AlAs(111)A [F-43m]/Bi2Te3(0001) [R-3m] heterointerface by ML-r2SCAN+rVV10 with HSE06 band edges -> VBM of the film relative to the substrate 0.47 eV
ScAl3C3(10-12) [P63/mmc]/CuGaSe2(110) [I-42d] heterointerface, lattice match 2 by ML-r2SCAN+rVV10 with HSE06 band edges -> VBM of the film relative to the substrate 0.28 eV